Estimated by a model fitted to DFT

Crystal & Space group & Case & Theory & Remark & Result \\
\hline
titanium dioxide (TiO2) & I41/amd & Se_i migration, anatase, neutral & ML-estimated DFT-r2SCAN & - & migration barrier 1.13 eV \\
sinoite (disilicon dinitride oxide) & - & defect pair of a substitutional Sc impurity at the Si site and interstitial Cl (Sc_Si–Cl_i) & surrogate DFT-HSE06 & shallow levels aren't counted & transition level below conduction band (-1/-2) 3.11 eV \\
zirconia (ZrO2) & P21/c & O-vacancy-assisted migration of O-site C, monoclinic, +2 charge state & estimated DFT-r2SCAN & - & migration barrier 2.25 eV \\
2H-tungsten disulfide & P63/mmc & defect pair of a substitutional Se impurity at the S site and a substitutional Sr impurity at the W site (Se_S–Sr_W) & ML-estimated DFT-HSE06 & shallow levels aren't counted & transition level above valence band (0/-1) 0.5 eV \\